Surrogate-model predictions

Formula & Symmetry & System & Theory & Remark & ε(+/0) − E_v [eV] \\
\hline
α-quartz SiO2 & P3221 & Ca on Si's site next to Si on O's site & ML-HSE06 hybrid DFT & shallow levels aren't counted & 3.74 \\